Learned estimates of DFT results (not first-principles results):

NbSn2/InAlP2 (110) contact
functional: ML-r²SCAN
interface energy: 0.9 J/m²

HfRu/Si (111) contact
functional: ML-r²SCAN
interface energy: 0.8 J/m²

Cr2AlC/BAs (110) contact
functional: ML-r²SCAN
interface energy: 1.4 J/m²

LaZn5/Si (100) contact, with segregated Li
functional: ML-r²SCAN
interface energy: 0.6 J/m²

AuGa2 on β-Ga2O3(001)
functional: ML-r²SCAN
interface energy: 1.1 J/m²

ScAg/Ge (111) contact
functional: ML-r²SCAN
interface energy: -0.8 J/m²

Pd3Sn/SiGe (100) contact
functional: ML-r²SCAN
interface energy: 0.1 J/m²

Nb5Si3/ZnTe (001) contact
functional: ML-r²SCAN
interface energy: 1.3 J/m²

AuZn/AlGaN2 (000-1) contact
functional: ML-r²SCAN
interface energy: 1.5 J/m²

ScRu/Si (100) contact
functional: ML-r²SCAN
interface energy: -0.6 J/m²

Ru2P on ZnTe(110)
functional: ML-r²SCAN
interface energy: 1.1 J/m²

Sc5Si3/CdZnTe2 (001) contact
functional: ML-r²SCAN
interface energy: -0.2 J/m²

Cd/Ga2AsP (001) contact
functional: ML-r²SCAN
interface energy: 0.6 J/m²

Sc/ZnO (0001) contact
functional: ML-r²SCAN
interface energy: -7.1 J/m²

ScNiSi/Si (100) contact
functional: ML-r²SCAN
interface energy: 0.9 J/m²

Sc5Si3/3C-SiC (100) contact
functional: ML-r²SCAN
interface energy: 1.8 J/m²

Be on ZnTe(001)
functional: ML-r²SCAN
interface energy: 1.7 J/m²

VPd3 on Ga2AsSb(001)
functional: ML-r²SCAN
interface energy: 0.0 J/m²

Ga/Ga2AsSb (110) contact
functional: ML-r²SCAN
interface energy: 0.6 J/m²

Mo3Ge/3C-SiC (110) contact
functional: ML-r²SCAN
interface energy: 2.5 J/m²

MoNi4/AlGaAs2 (001) contact
functional: ML-r²SCAN
interface energy: 0.8 J/m²

Mo3P on ZnTe(001)
functional: ML-r²SCAN
interface energy: 1.3 J/m²

AuCu3/6H-SiC (0001) contact
functional: ML-r²SCAN
interface energy: 1.6 J/m²

HfW2/SiGe (110) contact
functional: ML-r²SCAN
interface energy: 0.4 J/m²